Machine-learning estimates, not calculations

Q: What does ML-hybrid DFT (HSE06) give for a Cl-on-O substitution complexed with a Li interstitial defect in beta-Ga2O3?
A: The E_bind (positive means attraction) for Fermi energy at the conduction band edge is -0.35 eV.

Task: estimate the ML-hybrid DFT (HSE06) result for interstitial K next to interstitial N in hexagonal La2O3 [P-3m1].
Answer: E_bind (positive means attraction) for (K_i-N_i)^+2 from K_i^+1 + N_i^+1 0.09 eV